Task: estimate the ML-r²SCAN result for Ra2PtScO6 (Fm-3m, cubic).
Answer: formation energy -2.44 eV/atom